A fitted model's guesses for possibly hypothetical materials:

When KSbO3/PbTiO3 on Sr0.5Ca0.5TiO3(001) is calculated with an ML model of a dielectric-dependent hybrid with spin–orbit coupling (remark: this method failed a lab check), the barrier height for electrons going from the first layer to the second layer is 2.3 eV.
When the Sr0.5Pb0.5HfO3/LaAl0.5Y0.5O3 interface, (001) orientation, at the in-plane lattice constant of LaAl0.5Y0.5O3 is calculated with an ML model of a dielectric-dependent hybrid with spin–orbit coupling (remark: this method failed a lab check), the barrier height for electrons going from the first layer to the second layer is 2.0 eV.
When PbSnO3/YInO3 on PbSnO3(001) is calculated with an ML model of a dielectric-dependent hybrid with spin–orbit coupling (remark: this method failed a lab check), the barrier height for electrons going from the first layer to the second layer is 1.2 eV.
When AgNbO3/Ba0.5Sr0.5TiO3 on K0.5Ag0.5Ta0.75Sb0.25O3(001) is calculated with an ML model of a dielectric-dependent hybrid with spin–orbit coupling (remark: this method failed a lab check), the barrier height for electrons going from the first layer to the second layer is 0.5 eV.
When the CaHfO3/SrHf0.75Sn0.25O3 interface, (001) orientation, at the in-plane lattice constant of KSbO3 is calculated with an ML model of a dielectric-dependent hybrid with spin–orbit coupling (remark: this method failed a lab check), the barrier height for electrons going from the first layer to the second layer is -0.1 eV.
We ran an ML model of a dielectric-dependent hybrid with spin–orbit coupling on the CaHfO3/SrTiO3 interface, (001) orientation, at the in-plane lattice constant of SrTiO3 (remark: this method failed a lab check) and found that its barrier height for electrons going from the first layer to the second layer is -2.6 eV.
When the PbTiO3/BiAl0.25Sc0.75O3 interface, (001) orientation, at the in-plane lattice constant of KTaO3 is calculated with an ML model of a dielectric-dependent hybrid with spin–orbit coupling (remark: this method failed a lab check), the barrier height for electrons going from the first layer to the second layer is 0.8 eV.
When the SrSn0.25Ti0.75O3/CaZrO3 interface, (001) orientation, at the in-plane lattice constant of La0.5Bi0.5LuO3 is calculated with an ML model of a dielectric-dependent hybrid with spin–orbit coupling (remark: this method failed a lab check), the barrier height for electrons going from the first layer to the second layer is 1.9 eV.
We ran an ML model of a dielectric-dependent hybrid with spin–orbit coupling on the β-AlIn0.5Ga0.5O3/β-Al0.5In0.5GaO3 interface, (001) orientation, at the in-plane lattice constant of β-In0.5Lu1.5O3 (remark: this method failed a lab check) and found that its barrier height for electrons going from the first layer to the second layer is -0.1 eV.
When the NaTaO3/SrZrO3 interface, (001) orientation, at the in-plane lattice constant of CaSn0.25Ti0.75O3 is calculated with an ML model of a dielectric-dependent hybrid with spin–orbit coupling (remark: this method failed a lab check), the barrier height for electrons going from the first layer to the second layer is 1.4 eV.
We ran an ML model of a dielectric-dependent hybrid with spin–orbit coupling on the AgNbO3/K0.5Na0.5NbO3 interface, (001) orientation, at the in-plane lattice constant of AgTaO3 (remark: this method failed a lab check) and found that its barrier height for electrons going from the first layer to the second layer is 0.1 eV.
When Ba0.5Sr0.5Zr0.25Sn0.75O3/AgTa0.25Sb0.75O3 on SrTiO3(001) is calculated with an ML model of a dielectric-dependent hybrid with spin–orbit coupling (remark: this method failed a lab check), the barrier height for electrons going from the first layer to the second layer is -2.3 eV.
When PbZrO3/NaTaO3 on LaLuO3(001) is calculated with an ML model of a dielectric-dependent hybrid with spin–orbit coupling (remark: this method failed a lab check), the barrier height for electrons going from the first layer to the second layer is -0.4 eV.
When the CaSnO3/NaTaO3 interface, (001) orientation, at the in-plane lattice constant of KNbO3 is calculated with an ML model of a dielectric-dependent hybrid with spin–orbit coupling (remark: this method failed a lab check), the barrier height for electrons going from the first layer to the second layer is -0.1 eV.
We ran an ML model of a dielectric-dependent hybrid with spin–orbit coupling on the Y0.5Bi0.5Al0.25In0.75O3/KNbO3 interface, (001) orientation, at the in-plane lattice constant of SrTiO3 (remark: this method failed a lab check) and found that its barrier height for electrons going from the first layer to the second layer is -2.1 eV.
When β-Al0.25In0.25Ga1.5O3/β-Al0.5In0.5GaO3 on β-AlGaO3(−201) is calculated with an ML model of a dielectric-dependent hybrid with spin–orbit coupling (remark: this method failed a lab check), the barrier height for electrons going from the first layer to the second layer is -0.1 eV.
When the Ba0.5Ca0.5Zr0.75Hf0.25O3/BaTiO3 interface, (001) orientation, at the in-plane lattice constant of NaTa0.25Nb0.75O3 is calculated with an ML model of a dielectric-dependent hybrid with spin–orbit coupling (remark: this method failed a lab check), the barrier height for electrons going from the first layer to the second layer is -1.6 eV.
When the β-Al0.25In0.25Ga1.5O3/β-Al0.75In0.5Ga0.75O3 interface, (−201) orientation, at the in-plane lattice constant of β-In0.25Ga1.75O3 is calculated with an ML model of a dielectric-dependent hybrid with spin–orbit coupling (remark: this method failed a lab check), the barrier height for electrons going from the first layer to the second layer is 0.2 eV.
We ran an ML model of a dielectric-dependent hybrid with spin–orbit coupling on the YLuO3/La0.5Bi0.5LuO3 interface, (001) orientation, at the in-plane lattice constant of GdScO3 (remark: this method failed a lab check) and found that its barrier height for electrons going from the first layer to the second layer is -2.1 eV.
We ran an ML model of a dielectric-dependent hybrid with spin–orbit coupling on the Ba0.5Pb0.5TiO3/SrHfO3 interface, (001) orientation, at the in-plane lattice constant of SrHfO3 (remark: this method failed a lab check) and found that its barrier height for electrons going from the first layer to the second layer is 2.6 eV.
When β-Al0.25In0.25Ga1.5O3/β-Al0.75Ga1.25O3 on β-In0.25Ga1.75O3(001) is calculated with an ML model of a dielectric-dependent hybrid with spin–orbit coupling (remark: this method failed a lab check), the barrier height for electrons going from the first layer to the second layer is 0.5 eV.
We ran an ML model of a dielectric-dependent hybrid with spin–orbit coupling on the β-Ga2O3/β-Al1.25Ga0.75O3 interface, (−201) orientation, at the in-plane lattice constant of β-Al1.5Ga0.5O3 (remark: this method failed a lab check) and found that its barrier height for electrons going from the first layer to the second layer is 1.1 eV.
When KNbO3/La0.5Y0.5Al0.25Sc0.75O3 on Sr0.5Ca0.5SnO3(001) is calculated with an ML model of a dielectric-dependent hybrid with spin–orbit coupling (remark: this method failed a lab check), the barrier height for electrons going from the first layer to the second layer is 3.4 eV.
We ran an ML model of a dielectric-dependent hybrid with spin–orbit coupling on the YScO3/LaAl0.5Y0.5O3 interface, (001) orientation, at the in-plane lattice constant of Sr0.5Pb0.5Zr0.5Hf0.5O3 (remark: this method failed a lab check) and found that its barrier height for electrons going from the first layer to the second layer is 0.2 eV.